Estimates, from a fitted model

# ML-estimated band gap energy [eV]; ML-estimated bulk modulus [GPa]; ML-estimated volume per atom V₀ [Å³]; ML-estimated formation enthalpy [eV atom⁻¹]
SiBeP$_2$: 2.0 100 16.54 -0.50
GdSr$_2$GeSe$_5$: 2.2 46 26.9 -1.69
GaPSe4: 2.4 25 26.3 -0.41
Zn$_{0.9}$Y$_{0.1}$O: 3.2 140 12.42 -2.01
Cs$_2$Ti$_{0.87}$Sn$_{0.13}$Br$_6$: 1.7 12 34.4 -1.73
RbW$_{1.8}$Sb$_{4.2}$Br$_{13}$: 1.6 15 33.0 -0.69
Ti0.97Gd0.03O2: 3.2 200 10.88 -3.29
Er(CuS)<sub>3</sub>: 1.7 80 17.51 -1.02
LiSrN: 1.4 60 17.35 -0.60
Ga2GePbS6: 2.5 35 23.0 -0.69
NbCsB$_4$Te$_2$O$_{13}$: 3.6 37 14.48 -2.19
GaCsGeSe$_4$: 2.5 18 31.3 -0.84
S$_{0.9}$Se$_{0.1}$Zn: 3.4 76 20.0 -1.04
Pr$_2$O$_2$CLi$_2$: 1.4 90 14.25 -2.01
NiTePtO$_6$: 2.2 180 10.98 -1.05
Bi$_4$Sn$_2$Sb$_6$SeS$_{20}$: 1.2 33 24.4 -0.32